According to ML-DFT (r2SCAN), orthorhombic Pt2GaGe (Pmmn) has an average interband ε₂ between 800 and 2500 nm of 18.2.

At the ML-DFT (r2SCAN) level, tetragonal PdAlNb (P4/nmm) shows a ρ_calc of 7.95 g/cc.

At the ML-DFT (r2SCAN) level, monoclinic Ti11Al3VSb5 (P21/m) shows an imaginary part of the dielectric constant due to interband transitions at 1 eV of 33.4.

At the ML-DFT (r2SCAN) level, monoclinic Y3Th2Ti2SbO15 (C2) shows an optical anisotropy Δn of 0.064.

At the ML-DFT (r2SCAN) level, tetragonal Ca14Ni7SnGe9N9 (P4/nmm) shows a transverse sound velocity of 3.36 km/s.

According to ML-r2SCAN and HSE06, PtAsF6 (P-1) has a position of the strongest infrared absorption band of 530 cm⁻¹.

At the ML-DFT (r2SCAN) level, rhombohedral La2SbAsPb2 (R-3m) shows an imaginary part of the dielectric constant due to interband transitions at 0.75 eV of 22.5.

According to ML-DFT (r2SCAN), Ho2Ru2O7 pyrochlore has a F_vib(298 K) of 37 meV per atom.